# Neural-network predictions for known or invented materials

Crystal	Method	Remark	Result
amorphous Zn79In10Sn7Si4 oxide	ML-r2SCAN+rVV10	a learned potential made the glass	Young's modulus 97 GPa
PdCoO₂ on top of β-Ga₂O₃(100)	ML-r2SCAN with HSE06 band edges	this method failed a lab check	electron barrier 2.1 eV